Please note that all values here are machine-learned estimates of the indicated method's results, not actual calculations or measurements. Some random noise has been added.

The binding energy (neutral defects, energy released on pairing) obtained with ML-predicted HSE06 for a substitutional sodium dopant next to a substitutional germanium dopant in diamond cubic Si is -0.1 eV.
For a system consisting of an overlayer of CoAl(110) on TaN(112̄0) (ε-TaN type) with a sheet density of 2.6e14 S atoms per cm² at the buried interface (remark: this method has passed no lab check, and failed one on pairs that react), the ML-predicted r2SCAN+rVV10 relaxed work of separation is 0.8 J m⁻².
ML-predicted r2SCAN segregation energy (best interface site versus semiconductor bulk, negative values favour pile-up) for the Be-on-Si substitution where Ta₃Au meets Si(110) (remark: an idealized interface): -2.4 eV.
Applied to the Ru–Zr complex ($\mathrm{Ru_{Si}}$–$\mathrm{Zr_{Si}}$) in zinc-blende Si$_{0.5}$Ge$_{0.5}$ (F$\bar{4}$3m, ordered alloy phase), ML-predicted HSE06 gives the binding energy E$_{b}$ (> 0 is attractive) for neutral pair from neutral constituents as about 0.6 eV.
[ML-predicted HSE06] The binding energy (separated minus paired, all defects neutral) for a defect pair in 1L-MoSe₂ with one W atom adsorbed on the sheet next to the Mo monovacancy is about 6.3 eV.
ML-predicted HSE06 puts the binding energy (positive if they attract) (between neutral defects) for a sodium atom occupying a tin lattice site neighboring a scandium interstitial in rutile SnO2 at 7.63 eV.
Applied to vanadium at a substitutional site neighboring Mn in an interstitial position in Si-I, ML-predicted HSE06 gives the pair binding energy (neutral pair from neutral constituents, energy released on pairing) as about 2.2 eV.
The short answer is that the ML-predicted r2SCAN relaxed work of separation (cost per unit area of detaching the film, with the impurity on the more favourable face) for K(110)/calcium hexaboride-structured LaB₆(111) with 6.7e14 Cr atoms per square centimetre between film and substrate (remark: not checked against measurements) is about 0.6 J m⁻².
